- FeIrMg₂ [R3m]: ML-r²SCAN bare plasma frequency ωpl 4.11 eV
- NbCr₃Ni₄BiO₁₇ [P2₁/m]: ML-HSE electronic dielectric constant 4.77
- Ba3CoN3 [P63/m]: ML-r²SCAN (remark: without LO-TO splitting) highest Γ-point phonon frequency 649 cm^-1
- Be₄FeCo₃Si₈ [C2/m]: ML-r²SCAN bare plasma frequency ωpl 3.32 eV
- Ba₂UVS₆ [Fm3̄m]: ML-r²SCAN rigidity modulus 35.3 GPa
- Ti₃ZrO₈ [I4̄2m]: ML-r2SCAN, quasi-harmonic to first order direction-averaged linear expansion coefficient αL(300 K) computed with the r2SCAN functional 9.5 ×10⁻⁶ K⁻¹
- Sc8Te [I4/mmm]: ML-r²SCAN predicted E_gap 0.00 eV
- ScPd₃ (100) on an YCuO₂ (101̄0) substrate: ML-r2SCAN+rVV10 with HSE06 band edges (remark: this method failed a lab check) n-type Schottky barrier 1.72 eV
- In0.375Ga0.625As0.0625Sb0.9375/InP on AlAs(001): ML-HSE06+SOC (remark: this method failed a lab check) barrier height for holes going from In₀.₃₇₅Ga₀.₆₂₅As₀.₀₆₂₅Sb₀.₉₃₇₅ to InP 1.49 eV
- hexagonal MoS₂ (0001) on InS (010): ML-r2SCAN+rVV10 (remark: this method failed a lab check) ideal work of separation (W_sep) 0.23 J/m^2
- Au₂SiS₃(100) surface [Cmc2₁], from the bulk band edges: ML-HSE ionization energy 6.01 eV
- glassy ITZO (Sn:In:Zn = 73:16:11): ML-r2SCAN+rVV10 (remark: a learned potential made the glass) material density 6.57 g/cm3